Estimates, from a fitted model

# ML-estimated formation energy [eV/atom]; ML-estimated atomic volume [Å³]
strontium plutonate is -3.4 15.48
CsThClO₆ is -1.8 18.13
Th₂S₁₇ is -0.71 25.7
ThO₅ is -2.2 14.13
ThSO₄ is -2.8 13.57
Pt5Th is -0.70 17.91
ThRu₅ is -0.09 16.61
SmRbMn₃U₃O₁₄ is -3.0 13.93
UTi₂ is 0.01 19.38
americium mononitride is -1.6 15.39
plutonium diselenide is -1.6 23.3
RaYb₃O₃F₅ is -4.0 14.23
Cs2KPuCl6 is -2.4 35.5
EuPa3H17 is -0.40 9.41
Rb3Sr(UO4)2 is -3.0 17.49
MgUCr₃ is 0.05 16.52